Estimates, from a fitted model

For each compound: ML-estimated band gap [eV]; ML-estimated Debye characteristic temperature [K]; ML-estimated Vickers hardness H_V [GPa]
Mn4Ta1.99Nb0.01O9 | 3.44, 417, 6.6
Mn2Te3S8 | 1.67, 204, 1.5
Cl3La5P2S9 | 3.15, 261, 2.4
Ba2Ca(SO2)6 | 5.09, 289, 2.7
In0.5194Zn0.0106Ga0.37Al0.1As | 0.96, 279, 4.8
cubic Al4AsP3 (P-43m) | 2.25, 483, 7.0
SnZr3S8 | 1.66, 264, 2.8
Ga1.94Nd0.06O3 | 5.01, 554, 14